Surrogate-model predictions

a cubic GaAs(100)/cubic C(100) stack was studied in ML-r2SCAN+rVV10, where its interface separation energy equals 3.6 J m-2.

an A15 Nb3Au(111)/trigonal SrMg2Bi2(0001) stack was studied in ML-r2SCAN+rVV10 (remark: this method failed a lab check: work of separation), where its interface separation energy equals 1.95 J m-2.

Within ML-r2SCAN+rVV10, an orthorhombic Cu2SnTe3(010)/tetragonal Rb2HgO2(101) stack (remark: this method failed a lab check: work of separation) is found to have an interface separation energy of 0.34 J m-2.

Within ML-r2SCAN+rVV10, an orthorhombic Ag2SO4(001)/tetragonal Rb2HgO2(001) stack is found to have an interface separation energy of 0.4 J m-2.

Within ML-r2SCAN+rVV10, a bcc Mo(110)/MAX-phase Ti2AlN(0001) stack is found to have an interface separation energy of 5.78 J m-2.

a hexagonal Ti5Si3(10-10)/cubic GaP(100) stack was studied in ML-r2SCAN+rVV10 (remark: this method failed a lab check: work of separation), where its interface separation energy equals 3.03 J m-2.

Within ML-r2SCAN+rVV10, an orthorhombic Ag3PS4(010)/trigonal Er2O2Se(0001) stack is found to have an interface separation energy of 0.62 J m-2.

a monoclinic Ni3Sn4(20-1)/tetragonal TiAl3(101) stack was studied in ML-r2SCAN+rVV10, where its interface separation energy equals 2.98 J m-2.

an orthorhombic Y4C5(100)/trigonal SrMg2N2(0001) stack was studied in ML-r2SCAN+rVV10 (remark: this method failed a lab check: work of separation), where its interface separation energy equals 1.06 J m-2.

Within ML-r2SCAN+rVV10, a cubic LaZn(111)/cubic Fe4N(111) stack is found to have an interface separation energy of 2.98 J m-2.

an orthorhombic Y3Ge5(011)/cubic PbTiO3(100) stack was studied in ML-r2SCAN+rVV10 (remark: this method failed a lab check: work of separation), where its interface separation energy equals 1.99 J m-2.

a cubic Ir(110)/cubic KMgF3(100) stack was studied in ML-r2SCAN+rVV10 (remark: this method failed a lab check: work of separation), where its interface separation energy equals 0.68 J m-2.